Estimates for ideal, clean interfaces

F-43m YPtSb(110) on P-4m2 AlInAs2(100) [zincblende (110)] by estimated r2SCAN+rVV10 -> W_sep 1.3 J/m2
R-3c Zr3O (10-11) deposited on P63/mmc Zn (0001) by estimated r2SCAN+rVV10 -> W_sep 2.7 J/m2
I-42m Cu2CdGeTe4 (110) deposited on Pm-3m CsAu (110) by estimated r2SCAN+rVV10 -> W_sep 0.8 J/m2
I-4 Ni3P(110) on Im-3m Na(110) by estimated r2SCAN+rVV10 -> W_sep 1.4 J/m2
Imma BaAg2 (011) deposited on Pm-3m YPt3 (111) by estimated r2SCAN+rVV10 -> W_sep 1.9 J/m2
I4/mcm CuAl2 (211) deposited on Fm-3m Pt (100) by estimated r2SCAN+rVV10 -> W_sep 5.4 J/m2
Cmc21 Zn2PN3(100) on Pbca HfO2(011) by estimated r2SCAN+rVV10 -> W_sep 1.6 J/m2
Pm-3m RuAl(100) on F-43m TiNiSn(110) by estimated r2SCAN+rVV10 (remark: this method failed a lab check: work of separation) -> W_sep 4.7 J/m2
Ce(001) on Ni2Si(210) (Co2Si structure) by estimated r2SCAN+rVV10 (remark: this method has passed no lab check, and failed one on pairs that react) -> W_sep 3.2 J/m2
Pa-3 ZnSe2 (100) deposited on R-3m LaCuO2 (01-12) by estimated r2SCAN+rVV10 -> W_sep 0.5 J/m2
I-4 Ni3P (101) deposited on P63/mmc V2AlC (0001) by estimated r2SCAN+rVV10 -> W_sep 4.8 J/m2
P4/nmm Bi2OS2(001) on I-43m Ca4Al6O13(100) by estimated r2SCAN+rVV10 -> W_sep 0.6 J/m2
R-3m Ca2PI (10-14) deposited on Fm-3m SnF3 (100) by estimated r2SCAN+rVV10 -> W_sep 0.6 J/m2
Fm-3m PrH2 (111) deposited on Pmmn RuB2 (100) by estimated r2SCAN+rVV10 -> W_sep 2.4 J/m2
Pm-3n W(110) on I4/mcm BaTe2(112) by estimated r2SCAN+rVV10 (remark: this method failed a lab check: work of separation) -> W_sep 2.2 J/m2
Fm-3m NbC (100) deposited on F-43m DyNiSb (100) by estimated r2SCAN+rVV10 (remark: this method failed a lab check: work of separation) -> W_sep 2 J/m2